# ML estimates for possibly hypothetical materials (not first-principles results)

1. Ru(0001)/La-terminated X1 oxyorthosilicate-structured La₂SiO₅(010) stack: ML-r2SCAN+rVV10 with HSE06 band edges n-type Schottky barrier 2.50 eV